Estimates from a network trained on simulations for real and hypothetical materials (not first-principles results)

Compound, Space group, System, Functional, Remark, Formation energy ΔEf with the Fermi level at the center of the bandgap [eV]
MoS2, P63/mmc, "Ta on Mo's site, in the growth that favours it most", ML-r²SCAN+rVV10 with HSE06 band edges, further charges may be stable, -0.4